Properties predicted by machine learning (not calculations)

[ML-HSE06] Cd6In4S3O9 (P212121): predicted band gap = 1.32 eV
[ML-HSE06] Mg9In10Te6I6Cl18 (P1): predicted band gap = 2.08 eV